Surrogate-model predictions

| formula | method | remark | result |
|---|---|---|---|
| N-terminated antiperovskite-structured Ti$_3$AlN(111)–Sb(0001) interface | ML-predicted r2SCAN+rVV10 | this method has passed no lab check, and failed one on pairs that react | ideal work of separation (W$_{sep}$) 0.81 J/m² |
| Pm-3m Pd3Sn(111) on P4/mmm MnPt(001) | ML-predicted r2SCAN+rVV10 | - | separation work 3.36 J/m² |
| Ti$_6$O(0001) with a LuMg(111) overlayer | ML-predicted r2SCAN+rVV10 | - | separation work 2.99 J/m² |
| BeO(11$\bar{2}$0) with a Pd$_3$Sn(111) overlayer | ML-predicted r2SCAN+rVV10 | this method failed a lab check: work of separation | separation work 0.62 J/m² |